crystal, space group, method, remark, result
amorphous Hf₀.₆Nb₀.₃Al₀.₁O₂.₁, -, ML-r²SCAN with HSE06's shift, a learned potential made the glass; this method failed a lab check, predicted Tauc gap 4.36 eV
Al2 Ba1 Pb2 (001) surface, I4/mmm, ML-r²SCAN, -, work function 2.17 eV